Estimates, from a fitted model

# ML-estimated dielectric constant; ML-estimated total thermal conductivity [W/mK]
WFeCdCrO7, 16.2 2.49
Zn0.1Fe0.9CO3, 8.2 3.56
Cd6Cl5Hg6Li3O20, 10.2 1.04
Rb3SeNO3, 6.6 0.79
NbIrCeO6 (space group Pnma), 24.8 2.99
NbCeSeO6, 17.9 1.76
Cd3YP3, 19.4 3.08
KTa0.32Nb0.68O3, 379 4.89
Ba2InNbLa0.0324Eu0.0036O6.054, 31.5 3.42
CdBa2O7Si2, 9.8 1.82
RbLi0.95Na0.05Br2, 6.7 0.80
BAsPbO5, 16.3 2.56
GdSr4B3O10 (space group Cm), 10.8 1.54
Li3Tm0.2Dy0.8Sb2, 19.9 1.74
Ca0.08Ba1.92TbNbCe0.018O6.04, 41.5 2.41
Rb8Ta6S19, 22.3 0.89